* BiInO3/PbSnO3 on BiInO3(001): an ML model of a dielectric-dependent hybrid + spin-orbit coupling (remark: this method failed a lab check) hole barrier from BiInO3 into PbSnO3 0.2 eV